A fitted model's guesses for known or invented materials (not first-principles results):

We ran ML-DFT-r2SCAN on Au solute in Al at 700 K and found that its grain boundary segregation free energy is -0.4 eV. We ran ML-DFT-r2SCAN on Sr3Ta4GaTe8S3 [P-1] and found that its compression modulus is 43 GPa. When Ti₃Si [P4₂/n, no. 86] is calculated with ML-DFT-r2SCAN (remark: without LO-TO splitting), the ω_max(Γ) is 405 cm^-1. When Na₂HgSiTeS₃ [Cm, no. 8] is calculated with ML-r²SCAN+rVV10, the m_h is 0.9 m0. When a Zr₂Ag/6H-SiC(0001) Schottky junction is calculated with ML-DFT-r2SCAN, the areal energy density of the interface is 1.0 J/m2. We ran ML-DFT-r2SCAN on SrMgB₆O₈(OH)₆·3H₂O [P2/c, no. 13] and found that its shear modulus is 28 GPa. When La₂Sm₃Ni₁₀Ge₁₁ [Cmcm, no. 63] is calculated with ML-DFT-r2SCAN, the shear modulus is 61 GPa. We ran ML-DFT-r2SCAN on LaBe3SnPN6 [C2] (remark: without LO-TO splitting) and found that its ω_max(Γ) is 994 cm^-1. When Mg₃Fe₂PdO₄(BO₃)₂ [Pbam, no. 55] is calculated with ML-r²SCAN+U, the shear modulus is 77 GPa. We ran ML-DFT-r2SCAN on the (100) surface of Hf2TaRe3 [P4332] and found that its workfunction is 4.1 eV. We ran ML-r²SCAN+U on BaLa₂CuO₅ [I4/mcm, no. 140] and found that its estimated band-gap energy is 1.5 eV. We ran ML-DFT-r2SCAN on the (112) facet of Ca₃Al₄O₉ [Cmm2, no. 35] and found that its ionisation energy is 5.4 eV. We ran ML-DFT-HSE06 on Pr₂Ti₃Cu₂O₁₁ [I4₁, no. 80] (remark: 4f levels left out) and found that its estimated band-gap energy is 3.2 eV. We ran ML-DFT-r2SCAN on largely disordered PtF deposited on amorphous Al₂O₃ (remark: a learned potential made the glass) and found that its W_sep (unrelaxed) is 1.5 J/m2. We ran ML-DFT-r2SCAN on the (011) surface of BaRh2S2 [P21/c] and found that its workfunction is 3.3 eV. We ran ML-r²SCAN+rVV10 on trigonal La₂O₃(0001) covered by cubic BaO(100) (remark: this method failed a lab check) and found that its work of separation (WoS) is 0.7 J/m2.